Values estimated by a neural network (not first-principles results)

Calculations on a film of YPt₃(110) on MgAs₄(100), lattice match 2 with ML-r²SCAN+rVV10 with HSE06 band edges (remark: this method failed a lab check) yield a barrier height ΦBn of 0.86 eV.
With ML-r²SCAN+U, we obtain for the (11-20) surface of BaRaTe2Pt2O12 [P312] an ionization potential (IP) of 5.76 eV.
With ML-r²SCAN, we obtain for the Gd–Mo antisite pair in Gd₃MoO₇ [No. 36] (charge: 0) an energy required to interchange two atoms on nearby lattice sites of 2.19 eV.
Calculations on NaLiSiB₃ [No. 166] with ML-r²SCAN yield an incompressibility of 58 GPa.